Machine-learning estimates (not calculations)

ML-r2SCAN run on Nb3Pb on H-terminated diamond(111) finished: interface energy = 0.2 J/m²
ML-r²SCAN+rVV10 run on P6422 TaSi2(10-10) on Pmn21 Cu3AsS4(110) (remark: this method failed a lab check) finished: work of separation = 2.2 J/m²
ML-r2SCAN run on Mo6PuS8 (R-3, rhombohedral), v_{Pu}^0 center, μ_Pu at the Pu-rich limit finished: formation energy = 4.3 eV
ML-r2SCAN run on a-SiO2/a-HfO2 (oxide layer: 75% P + 25% Po) (remark: a learned potential made the glass; this method failed a lab check; the HfO2 is largely crystalline) finished: threshold shift = -1.00 V
ML-r2SCAN run on ZrTl4O4(110) surface (I-4, tetragonal) finished: ionization energy = 5.1 eV
ML-RPBE run on TiB2(10-10) surface (P6/mmm, hexagonal) finished: adsorption energy of OH by RPBE = -1.7 eV
an ML model of a dielectric-dependent hybrid + SOC run on PbTiO3/KTa0.25Nb0.75O3, pseudomorphic on YScO3(001) (remark: this method failed a lab check) finished: electron barrier from the first layer into the second = -0.4 eV
ML-DD-r²SCANH with spin-orbit coupling run on TlAlAsP (C2) finished: estimated band gap = 1.2 eV
ML-r2SCAN run on GaAl6NdSr10O22(01-1) surface (P1, triclinic) (remark: 4f levels left out) finished: ionization energy = 4.5 eV
an ML model of a learned potential run on amorphous Ga21As22S57 finished: density = 3.2 g/cm³
ML-r2SCAN run on AlLaTeO6 (P312, trigonal) finished: formation energy = -2.6 eV/atom
ML-r2SCAN run on melt-quenched amorphous Sc-Si-O (cation ratio Sc:Si = 59:41) (remark: a learned potential made the glass) finished: formation energy = -3.3 eV/atom
ML-r2SCAN run on Ta7YO19 (P-6c2, hexagonal), Ta–Y antisite pair, charge: 0 finished: energy to exchange two nearby atoms = 2.4 eV
ML-r2SCAN run on Ti4AlS8 (R-3m, rhombohedral), S–Al antisite pair, charge: 0 finished: energy to exchange two nearby atoms = 4.4 eV
ML-r2SCAN run on Cd3Ti7C4 (R-3m, rhombohedral) finished: estimated band gap = 0.0 eV
ML-r2SCAN run on CoV2Hf (R3m, rhombohedral) finished: plasma frequency = 2.8 eV